Machine-learning estimates, not calculations

monoclinic HfO2, Li_i defect with the W-on-Hf substitution as its nearest neighbour by ML-estimated HSE06 => binding energy, neutral complex from neutral partners 1.06 eV
alpha-Al2O3, 1NN complex of one Be atom in an interstitial position with C occupying one Al site by surrogate HSE06 (remark: shallow levels aren't counted) => E_C − ε(+1/-1) 2.97 eV
Hf0.5Zr0.5O2 in hafnia's polar orthorhombic form, with Hf and Zr in alternate (001) planes, Lu in interstitial configuration in the +3 charge state by ML-r2SCAN => hopping barrier for long-range diffusion 2.34 eV
β-Ga2O3, complex of substitutional Cd on the Ga site and C substituting for O at nearest-neighbour separation by surrogate HSE06 (remark: shallow levels aren't counted) => position of the 0/-1 level above the VBM 3.02 eV
SiC, +4 state of interstitial Sn atoms, 4H by ML-predicted r2SCAN => migration barrier 3.48 eV
α-quartz SiO2, 1NN complex of the Sn-on-Si substitution with Y occupying one Si site by ML-HSE06 => binding energy (attraction positive) for Sn_Si(0) + Y_Si(-1) → Sn_Si–Y_Si(-1) -0.08 eV
diamond cubic Si, C at a site normally held by Si and a single Co interstitial on neighbouring sites by ML-predicted HSE06 => binding energy (Fermi level at the conduction band's bottom) 0.08 eV